Estimates, from a fitted model

For each compound: ML-estimated lattice constant c [Angstrom]; ML-estimated shear modulus [GPa]; ML-estimated formation enthalpy [eV/atom]
CFe₂N₂O₂ (No. 164): 8.35 35.1 -0.71
Ti₄.₉₉₆Os₀.₁Si₂.₇₁₂Al₀.₁₉₂ (No. 193): 5.19 92 -0.76
In₆MoO₁₂ (No. 148): 9.20 65 -1.9
Ca₂Cu₉Mg₃P₇ (No. 174): 4.115 47.7 -0.54
Bi₅CaNd₃ (No. 193): 6.59 25.1 -1.0
HgKNY (No. 129): 13.35 25.1 -0.73
Nb₀.₃₇V₀.₆₃S₂ (No. 160): 16.22 29.1 -1.1
CaFe₂As₀.₁P₁.₉ (No. 139): 10.30 49.6 -0.8
AgOS (No. 164): 7.73 12.9 -0.60
Bi₂Cd₂Sr (No. 164): 7.61 15.4 -0.42
Fe₀.₃₃Co₀.₆₇NiGe (No. 194): 5.57 63 -0.25
Al₂As₄Ba₂OTi₂ (No. 139): 16.15 39.4 -1.4
Ge₂Ir₂Pr (No. 129): 9.97 54 -0.8
Ba3Fe2P6H6O18 (R-3): 13.17 25.2 -2.2
As₄Te₃ (No. 166): 37.29 22.5 -0.06
GdPW (No. 129): 6.88 73 -0.8
Mg₂P₃V (No. 186): 7.66 35.1 -0.66
B4S (R-3m): 16.45 156 -0.39
F₆GaLiSn (No. 150): 6.35 19.7 -2.7
Ti₀.₀₁Zr₀.₉₉ (No. 194): 6.04 36.3 -0.07
Ba₀.₁Sr₀.₉SnF₄ (No. 129): 11.71 20.1 -3.2
In3Co3Si2Au (P-62m): 5.23 59 -0.21
AgGa₀.₉₉In₀.₀₁S₂ (No. 122): 10.59 20.4 -0.64
CuIn (No. 142): 7.69 32.5 -0.07